ML-DFT-r2SCAN predicts that Co$_{2}$ZnC (R3m) has an enthalpy of formation of 0.1 eV/atom.
ML-DFT-r2SCAN gives Ag$_{2}$BiZn$_{2}$GaTe$_{2}$O$_{12}$ (I4$_{1}$/acd) an enthalpy of formation of -1.2 eV/atom.